Estimated by a model fitted to DFT

Compound, Theory, Remark, Work of separation [J/m²]
Au(100)/YPd3(111) junction, estimated r2SCAN+rVV10, -, 3
PdCoO2(01-12)/CaSe(100) junction, estimated r2SCAN+rVV10, this method failed a lab check: work of separation, 0.9
B13C2(01-12)/Ag2F(10-10) junction, estimated r2SCAN+rVV10, -, 2.9
A15 W(100)/InNbO4(110) junction, estimated r2SCAN+rVV10, this method failed a lab check: work of separation, 3
MoGe2(001)/Pd7Se4(110) junction, estimated r2SCAN+rVV10, -, 2.8
Zr3Si(110)/Hf5Ge3(10-10) junction, estimated r2SCAN+rVV10, -, 4.1
P4/mmm Sr2Nb5O9(001) on P4mm BaTiO3(100), estimated r2SCAN+rVV10, this method failed a lab check: work of separation, 3.4
In(101)/Pt3Te4(0001) junction, estimated r2SCAN+rVV10, -, 0.7
Fm-3m Rh(111) on P213 RuSi(110), estimated r2SCAN+rVV10, this method failed a lab check: work of separation, 4.5
Pm-3m Ni3Si(100) on Ibam Ba2ZnBi2(010), estimated r2SCAN+rVV10, this method failed a lab check: work of separation, 1.9
ThNi2(10-11)/Nb5Si3(100) junction, estimated r2SCAN+rVV10, -, 3.5
Fm-3m Li2O(111) on F-43m SiC(111)B, estimated r2SCAN+rVV10, -, 2.2
SrSb2O6(10-12)/CaZnF4(001) junction, estimated r2SCAN+rVV10, -, 1.2
P4/nmm ZrSiSe(001) on Cmcm ZrSi2(001), estimated r2SCAN+rVV10, -, 0.9
Rb2S5(001)/Ca3SiO(001) junction, estimated r2SCAN+rVV10, -, 1.9
Pt(110)/MnSb(10-11) junction, estimated r2SCAN+rVV10, -, 3.7
Ti2InN(0001)/rhombohedral Al2O3(0001) junction, estimated r2SCAN+rVV10, this method failed a lab check: work of separation, 1.7
β-Co(111)/Sb2Te(0001) junction, estimated r2SCAN+rVV10, -, 1.7
Pm-3m MgAu(111) on R-3m RbTbS2(10-14), estimated r2SCAN+rVV10, this method failed a lab check: work of separation, 0.9
NbP(103)/Ni2Si(100) junction, estimated r2SCAN+rVV10, -, 3.5
P63/mmc Mg(10-10) on P42/mnm IrO2(110), estimated r2SCAN+rVV10, -, 3.7
WN(10-10)/ScGe(001) junction, estimated r2SCAN+rVV10, -, 1.7
Zr2Ni(211)/Mg(10-10) junction, estimated r2SCAN+rVV10, -, 2.3
ThN(100)/YZn(110) junction, estimated r2SCAN+rVV10, -, 1.7